Approximate values from a learned model (not calculations).

Q: What does ML-r²SCAN give for Sr7Zn9Ga18Sn2Pd6 (P3m1, No. 156)?
A: The estimated bandgap energy is 0.00 eV.

Q: What does ML-r2SCAN+rVV10 give for hexagonal Ru2B3 (10-10) on hexagonal Ru (10-11) (remark: this method failed a lab check)?
A: The work of interfacial separation is 5.21 J/m^2.